Al (001) on ZrO₂ (001) (baddeleyite structure) by ML-r2SCAN+rVV10 (remark: this method failed a lab check) => W_sep 1.29 J m⁻²
Cr (110) on ReB₂ (10−10) (rhenium diboride structure) by ML-r2SCAN+rVV10 (remark: this method failed a lab check) => W_sep 5.07 J m⁻²
RuAl (110) on Ti-terminated Ti₂SC (0001) (211 MAX structure) by ML-r2SCAN+rVV10 (remark: this method failed a lab check) => W_sep 4.76 J m⁻²
TiAl (101) on CdF₂ (110) (fluorite structure) by ML-r2SCAN+rVV10 (remark: this method failed a lab check) => W_sep 2.16 J m⁻²